A fitted model's guesses for materials that may not exist.

| formula | functional | remark | density [g cm⁻³] |
|---|---|---|---|
| a-Si24.7Al5.8Ti2.7Zr1O65.7 | ML-r²SCAN+rVV10 | a learned potential made the glass | 2.46 |
| a-Ti17.9Al15.7La2.9O63.6 | ML-r²SCAN+rVV10 | a learned potential made the glass | 3.91 |
| amorphous Co31Ni57B12 | ML-r²SCAN | a learned potential made the glass | 8.62 |
| amorphous Sb77Hf23 oxide | ML-r²SCAN+rVV10 | a learned potential made the glass | 6.40 |
| amorphous Cr52Zr48 oxide | ML-r²SCAN+rVV10 | a learned potential made the glass | 4.78 |
| amorphous silver-gallium-silicon-sulfur (13 at.% Ag, 10 at.% Ga, 27 at.% Si and 50 at.% S) | ML-r²SCAN+rVV10 | a learned potential made the glass | 3.35 |
| cobalt-yttrium-phosphorus amorphous alloy (78 at.% Co, 6 at.% Y and 16 at.% P) | ML-r²SCAN | a learned potential made the glass | 7.81 |
| amorphous silicon-selenium (26 at.% Si and 74 at.% Se) | ML-r²SCAN+rVV10 | a learned potential made the glass | 3.46 |